## a-(SiO₂)₀.₈₆₆(ZrO₂)₀.₁₀₃(Na₂O)₀.₀₃₁
ML-r2SCAN+rVV10 results
remark: a learned potential made the glass
E: 64 GPa

## ThMnCo₄ (P-6m2, no. 187)
ML-DFT-r2SCAN results
remark: without LO-TO splitting
maximum zone-center phonon frequency (no LO-TO splitting): 308 cm-1

## Zr5Si3N (P63/mcm), (11-22) surface
ML-RPBE results
energy of hydrogen adsorption with the revised Perdew–Burke–Ernzerhof (RPBE) functional: -1.0 eV

## KNbO3/PbZrO3 on SrTiO3(001)
an ML model of a dielectric-dependent hybrid + spin-orbit coupling results
remark: this method failed a lab check
barrier height for electrons going from KNbO₃ to PbZrO₃: 1.2 eV

## La₃Sc₆Al₅B₁₀O₃₆ (Pmna, no. 53), temperature: 300
ML-DFT-r2SCAN results
lattice contribution to the thermal conductivity at 300 K (directional average, single isotope per element, r2SCAN + BTE): 5 W/(m·K)

## In6Zr9N13 (P-3m1), (0001) surface
ML-DFT-r2SCAN results
E_surf: 0.2 J m⁻²

## Cs₄SiTe₄ (P-43n, no. 218)
ML-r2SCAN and PBEsol+U results
electronic dielectric constant: 4.3

## amorphous 44Nb₂O₅·35Al₂O₃·21La₂O₃
ML-r2SCAN+rVV10 results
remark: a learned potential made the glass
mass density: 4.7 g/cm^3

## BaPbCr2O5 (P2)
ML-r2SCAN+U results
formation energy: -2.3 eV per atom

## (100)-oriented Ca₃Sn₂O₇ surface (Cmcm, no. 63)
ML-DFT-r2SCAN results
ionization potential (IP): 4.8 eV

## Tb2Ti2O7 (Fd-3m)
ML-r2SCAN+rVV10 results
remark: 4f levels left out
predicted band gap: 3.3 eV

## W₂Os₅Pd (Amm2, no. 38)
ML-DFT-r2SCAN results
predicted band gap: 0.0 eV

## Ba in Mo at 750 K
ML-DFT-r2SCAN results
grain boundary segregation free energy: -2.5 eV

## Mn₂AlV₃Mo₈ (Fm-3m, no. 225)
ML-r2SCAN+rVV10 results
modulus of elasticity in shear: 96 GPa

## amorphous 58La₂O₃·42Ta₂O₅
an ML model of a learned potential results
mass density: 6.1 g/cm^3

## AgCuHgSiS₄ (I-4, no. 82)
ML-DFT-r2SCAN results
bulk modulus: 72 GPa

## InAlAs (31.25% In)/In₀.₃₁₂₅Al₀.₆₈₇₅As₀.₁₂₅P₀.₈₇₅ on GaAs(110)
ML-HSE06 + spin-orbit coupling results
remark: this method failed a lab check
barrier height for holes going from In₀.₃₁₂₅Al₀.₆₈₇₅As to In₀.₃₁₂₅Al₀.₆₈₇₅As₀.₁₂₅P₀.₈₇₅: 0.6 eV

## FrNa3CuSi3O9 (P-1)
ML-DFT-r2SCAN results
bulk modulus: 54 GPa

## amorphous Ga25S7Te33Se35
ML-r2SCAN+D3 results
remark: a learned potential made the glass
predicted band gap excluding tail states: 1.2 eV

## Zr₃Ti₂Sb₅Pd₆ (P4mm, no. 99)
ML-r2SCAN, quasi-harmonic to first order results
mean linear thermal expansion coefficient at 300 K from r2SCAN: 11 10⁻⁶/K

## BiScO2Se (Cmc21), Se on Sc's site, in the growth that favours it most
ML-r2SCAN with HSE06 band edges results
remark: further charges may be stable
formation energy with the Fermi level at midgap: 2.4 eV

## amorphous 35.1Ta₂O₅·43.2SrO·17.6HfO₂·4.1SiO₂
ML-r2SCAN+rVV10 results
remark: a learned potential made the glass
mass density: 6.9 g/cm^3

## Y₄InSi₄B₃O₂₀ (P4₂/nnm, no. 134)
ML-DFT-r2SCAN results
electron effective mass: 0.7 m₀

## Ba2LaPaO6 (Fm-3m)
ML-r2SCANh results
formation energy: -3.6 eV per atom